Sb2Te2.56Se0.44 is known to have a room-temperature ML-estimated second-order elastic constant C13 of 25 GPa.